Surrogate-model predictions for possibly hypothetical materials.

[ML-HSE06] Bi2Te2S [R-3m], P substitutional on S (PS) (remark: further charges may be stable): transition level ε(0/1−) measured from the VBM = 0.00 eV
[ML-r2SCAN+rVV10] ZnHg4S5 [P3m1]: average electron effective mass = 0.067 m_0
[ML-r2SCAN+rVV10] Ga7As3O18 [P2/m]: hole mass = 4.3 m_0
[ML-r2SCAN+rVV10] AlTe in bilayer form (remark: this method failed a lab check): separation energy per unit area = 0.215 J/m²
[ML-r2SCAN+rVV10 with HSE06 band edges] Pa-3 SrN2O6(100) on Pa-3 PtP2(100): valence-band offset (SrN2O6 minus PtP2) = -3.68 eV
[ML-r2SCAN with HSE06 band edges] HfO2 [Pca2_1], H in an interstitial position (H_i), under the most favorable growth conditions for the defect (remark: further charges may be stable): formation energy (E_F = E_g/2) = 1.28 eV
[ML-HSE06] MgMnV2O6 [Cm]: predicted band gap = 2.63 eV
[ML-r2SCAN] YSe/SiGe(100): interface energy per unit area = 0.30 J/m²
[ML-HSE06+SOC] GaSb/In0.125Al0.875As0.125Sb0.875 on GaSb(001) (remark: this method failed a lab check): valence-band offset (GaSb minus In0.125Al0.875As0.125Sb0.875) = 0.43 eV
[ML-HSE06+SOC] junction between AlSb and Al0.125Ga0.875As0.625P0.375, strained to In0.9375Ga0.0625P (110) (remark: this method failed a lab check): conduction-band offset (Al0.125Ga0.875As0.625P0.375 minus AlSb) = -0.30 eV
[ML-r2SCAN+U] Sr2FeS3Cl [P4/nmm] (remark: without LO-TO splitting): highest phonon wavenumber at q = 0 (without LO–TO splitting) = 381 cm-1
[ML-r2SCAN+rVV10] cubic VN(100) on a tetragonal CsN3(100) substrate (remark: this method failed a lab check): work of separation per unit area = 0.51 J/m²